Surrogate-model predictions

## HfSiO4 [I41/amd], Be on Si's site next to Sn on Si's site
ML-estimated HSE06 results
Eb (EF at midgap, > 0 is attractive): 0.15 eV